Q: What does ML-r²SCAN give for the Al_Mg + Mg_Al antisite pair in Al2Mg2O5 [I2_13] (charge: 0)?
A: The site-exchange energy for two neighboring atoms is 0.90 eV.

Q: What does ML-r²SCAN give for the Sn_Pd + Pd_Sn antisite pair in PdSn [Pm-3m] (charge: 0)?
A: The site-exchange energy for two neighboring atoms is 1.34 eV.

Q: What does ML-r²SCAN give for the Ni_Si + Si_Ni antisite pair in NiSiTi [P-6] (charge: 0)?
A: The site-exchange energy for two neighboring atoms is 2.16 eV.

Q: What does ML-r²SCAN give for Co and Ru on each other's sites in Sc2CoRu [P4/mmm] (charge: 0)?
A: The site-exchange energy for two neighboring atoms is -0.18 eV.